Machine-learning estimates, not calculations

Formula; Theory; Remark; Work of separation [J/m²]
TaVO5(010)/KTbS2(0001) junction; ML-estimated r2SCAN+rVV10; -; 0.4
FeNi3(100)/MgF2(100) junction; ML-estimated r2SCAN+rVV10; this method failed a lab check: work of separation; 0.5
InOF(011)/CaO(100) junction; ML-estimated r2SCAN+rVV10; -; 1
monoclinic Al2O3(100)/ZrOS(100) junction; ML-estimated r2SCAN+rVV10; -; 1.3
Pa(101)/InN(11-20) junction; ML-estimated r2SCAN+rVV10; this method failed a lab check: work of separation; 3.9
cubic CdSe(110)/cubic SrZrO3(110) junction; ML-estimated r2SCAN+rVV10; -; 1.1
AlB2(0001)/YGa2(10-11) junction; ML-estimated r2SCAN+rVV10; -; 2.2
LaZn(111)/Ti3O(10-10) junction; ML-estimated r2SCAN+rVV10; -; 2.7
Ca(001)/zinc blende-structured BN(110); ML-estimated r2SCAN+rVV10; this method failed its lab check; 1.4
MgB2(10-11)/TiRu(100) junction; ML-estimated r2SCAN+rVV10; -; 4.1
SnO2(100)/rhombohedral BaTiO3(11-20) junction; ML-estimated r2SCAN+rVV10; -; 1.7
Cu(111)/Fe(100) junction; ML-estimated r2SCAN+rVV10; -; 3.2
Pm-3m ErMg(100) on F-43m NbRuSb(100); ML-estimated r2SCAN+rVV10; this method failed a lab check: work of separation; 2.9
Pd(110)/hexagonal Co(10-11) junction; ML-estimated r2SCAN+rVV10; -; 3.4
P63/mmc Dy(10-11) on P63/mmc WS2(0001); ML-estimated r2SCAN+rVV10; this method failed a lab check: work of separation; 1.5
P213 PdGa(100) on I4/mmm Ca4P2O(001); ML-estimated r2SCAN+rVV10; this method failed a lab check: work of separation; 1.2